Estimated by a model fitted to DFT

Within estimated hybrid DFT (HSE06), Hf on In's site next to Zr on Zn's site in InGaZnO4 in P2/m (an ordered alloy) is found to have a binding energy (positive if they attract) (Fermi level at mid-gap) of -0.32 eV.
A substitutional sulfur impurity at the oxygen site paired with a substitutional scandium impurity at the silicon site in alpha-quartz SiO2 was studied in estimated hybrid DFT (HSE06) (remark: shallow levels aren't counted), where its transition level above valence band (+2/+1) equals 1.4 eV.
A substitutional germanium impurity at the zinc site paired with manganese at an interstitial site in ZnSe was studied in ML-estimated hybrid DFT (HSE06) (remark: shallow levels aren't counted), where its transition level above valence band (+1/0) equals 2 eV.
A substitutional sodium impurity at the tungsten site paired with sodium at an interstitial site in 2H-WSe2 was studied in estimated hybrid DFT (HSE06) (remark: shallow levels aren't counted), where its transition level below conduction band (-1/-2) equals 0.8 eV.